{"formula": "GaAs (100)/Ti₂In₅ interface", "xc": "ML-r2SCAN with HSE06 band edges", "remark": "this method failed a lab check", "n-type Schottky barrier [eV]": 0.54}